ML-r²SCAN gives TiNb$_{3}$Rh$_{4}$Au$_{4}$ (#47) a calculated density of 13 g/cm³.

ML-r²SCAN gives Ta4HgC2PS2 (P-6m2) an interband imaginary permittivity ε″ at 0.5 eV of 35.